# Machine-learning estimates for possibly hypothetical materials

* NbAl<sub>2</sub>Mo<sub>2</sub>PO<sub>14</sub> (P-1): ML-r2SCAN electronic permittivity by r2SCAN 3.3
* PdTa deposited on Al<sub>2</sub>O<sub>3</sub>: ML-r2SCAN (remark: a learned potential made the glass) unrelaxed work of separation 1.8 J/m²